Approximate values from a learned model for materials that may not exist

Crystal; Space group; Functional; Imaginary permittivity ε″ at 633 nm
Pt6NbSc; P4/mmm; ML-DFT (r2SCAN); 37